A fitted model's guesses for materials that may not exist:

[ML-r²SCAN+rVV10 with HSE06 band edges] F-43m CdTe(110) on Fd-3m C(111): VBM of CdTe relative to C = 0.37 eV